Output of a DFT surrogate for real and hypothetical materials (not calculations).

When bilayer VSe2Br2 is calculated with ML-r²SCAN+rVV10 (remark: this method failed a lab check), the work of separation is 0.229 J/m².

We ran ML-r²SCAN on Ag(BF4)F2 (#12) and found that its hole mass is 4.5 m_e.